A fitted model's guesses for real and hypothetical materials (not simulated directly).

- Cu(111) on MoO3(100) (molybdite structure): ML-r²SCAN+rVV10 with HSE06 band edges n-type Schottky barrier height 0.36 eV
- rhombohedral Ni3C(01-12) deposited on skutterudite CoSb3(110): ML-r²SCAN+rVV10 (remark: this method failed a lab check) interfacial work of separation 3.13 J m-2
- GeSrBiWO6 in P-1, triclinic: ML-r²SCAN+U m_h 2.59 m_0
- ZrN(100)/1L-GaS: ML-r²SCAN+rVV10 with HSE06 band edges (remark: this method failed a lab check) n-type Schottky barrier height 0.43 eV
- β-Al0.25In0.5Ga1.25O3/β-Al1.25Ga0.75O3 on β-Ga2O3(001): an ML model of a dielectric-dependent hybrid+SOC (remark: this method failed a lab check) band offset VBM(β-Al0.25In0.5Ga1.25O3) − VBM(β-Al1.25Ga0.75O3) 0.39 eV
- silicon aluminum titanium oxide glass (Si0.58Al0.34Ti0.08O1.83): ML-HSE (remark: a learned potential made the glass) predicted E_g (with band tails) 4.60 eV
- tetraindium triselenide in Pnnm, orthorhombic, hydrogen interstitial: an ML model of the study of a defect (r²SCAN+rVV10, against HSE06's band edges) (remark: further charges may be stable) energy of formation of the defect with the Fermi energy at the gap centre, in the growth limit that favours it 1.34 eV
- ZrTa2Ru2 in Cmcm, orthorhombic: ML-GGA-PBEsol formation energy -0.39 eV per atom